| compound | symmetry | theory | result |
|---|---|---|---|
| RbCdSbBr6 | P312 | ML-r2SCAN + spin-orbit coupling | k-linear spin-splitting coefficient of the valence band 0.2520 eV Å |
| Zn2FeWSe6 | P-1 | ML-r2SCAN+U | stiffness coefficient c12 23 GPa |
| BaFe31 | P21/c | ML-r2SCAN | average interband ε₂ between 800 and 2500 nm 38.2 |
| CuRe5Mo5Au | Cmmm | ML-r2SCAN | density 15.4 g/cm^3 |